Machine-learning estimates, not calculations

We ran ML-estimated r²SCAN+rVV10 on I-42d ZnSnAs2(110) on Fm-3m K2SnCl6(110) and found that its work of separation is 0.25 J/m².